Surrogate-model predictions

| compound | method | remark | work of separation [J/m²] |
|---|---|---|---|
| P4/nmm CaHI(001) on Pa-3 RuSe2(100) | estimated r²SCAN+rVV10 | - | 0.62 |
| I4/mmm Pa(101) on Pm-3m YZn(110) | estimated r²SCAN+rVV10 | - | 2.68 |
| cubic ThTe(100)/cubic BeTe(110) interface | estimated r²SCAN+rVV10 | this method failed a lab check: work of separation | 2.09 |
| tetragonal Ti3Ge(110)/orthorhombic ZrSi(010) interface | estimated r²SCAN+rVV10 | - | 2.76 |
| tetragonal MoB(001)/SnSe(100) [Pnma] interface | estimated r²SCAN+rVV10 | this method failed a lab check: work of separation | 1.04 |
| Fd-3m Si(100) on P21/m TiS3(001) | estimated r²SCAN+rVV10 | - | 1.36 |
| HfSiO4(100)/Ba(110) interface | estimated r²SCAN+rVV10 | this method failed a lab check: a work of adhesion's change between two substrates | 0.89 |
| orthorhombic Ti6Ge5(110)/cubic Mg2Ge(111) interface | estimated r²SCAN+rVV10 | this method failed a lab check: work of separation | 1.3 |
| F-43m TiNiSn(110) on F-43m LiZnP(110) | estimated r²SCAN+rVV10 | - | 2.47 |
| Fm-3m YSe(100) on I4/mmm SrGa4(112) | estimated r²SCAN+rVV10 | - | 1.02 |
| cubic YB6(111)/tetragonal AuBr(001) interface | estimated r²SCAN+rVV10 | this method failed a lab check: work of separation | 0.44 |
| cubic TiCoSb(110)/rhombohedral CuCrO2(1-102) interface | estimated r²SCAN+rVV10 | - | 1.51 |
| Ti-terminated Ti3SiC2(0001)/Cd(0001) interface | estimated r²SCAN+rVV10 | this method has passed no lab check, and failed one on pairs that react | 3.06 |
| BeO(11−20)/Zn(0001) interface | estimated r²SCAN+rVV10 | this method failed a lab check: a work of adhesion's change between two substrates | 0.35 |
| cubic V(110)/tetragonal FeNi(101) interface | estimated r²SCAN+rVV10 | - | 5 |
| monoclinic Ni5Ge3(100)/cubic Ag(100) interface | estimated r²SCAN+rVV10 | - | 2.34 |
| cubic TiRu(110)/cubic TaN(100) interface | estimated r²SCAN+rVV10 | - | 3.59 |
| tetragonal YSi2(001)/cubic ErSb(100) interface | estimated r²SCAN+rVV10 | - | 1.11 |
| P63/mmc V2AlC(10-10) on P42/mnm TiO2(110) | estimated r²SCAN+rVV10 | this method failed a lab check: work of separation | 1.6 |
| orthorhombic CuTe(001)/monoclinic Nb2O5(001) interface | estimated r²SCAN+rVV10 | this method failed a lab check: work of separation | 0.25 |
| Pm-3m MgPd(111) on Fd-3m LuRh2(111) | estimated r²SCAN+rVV10 | - | 3.04 |
| Im-3m Na(111) on Pm-3n V3Ge(111) | estimated r²SCAN+rVV10 | - | 1.23 |
| orthorhombic Ti3B4(001)/tetragonal PtS(110) interface | estimated r²SCAN+rVV10 | this method failed a lab check: work of separation | 3.81 |
| cubic LaTe(100)/tetragonal ZrH2(112) interface | estimated r²SCAN+rVV10 | - | 1.21 |
| I4/mmm In(001) on I41/amd Zr9S2(001) | estimated r²SCAN+rVV10 | - | 2.75 |
| TiAl(101) on NbB(010) (CrB structure) | estimated r²SCAN+rVV10 | this method has passed no lab check, and failed one on pairs that react | 4 |
| tetragonal Cr5B3(112)/tetragonal Pa(101) interface | estimated r²SCAN+rVV10 | - | 4.78 |
| P4/mmm MnPt(110) on C2/m TaTe2(20-1) | estimated r²SCAN+rVV10 | - | 1.34 |
| trigonal Sc2C(0001)/tetragonal LaOCl(001) interface | estimated r²SCAN+rVV10 | this method failed a lab check: work of separation | 0.93 |
| trigonal Ta2C(0001)/orthorhombic Cu3Al(001) interface | estimated r²SCAN+rVV10 | - | 4.23 |
| orthorhombic KO(110)/cubic Na2O(110) interface | estimated r²SCAN+rVV10 | - | 0.55 |
| cubic CsCl(110)/orthorhombic PdSe2(001) interface | estimated r²SCAN+rVV10 | - | 0.32 |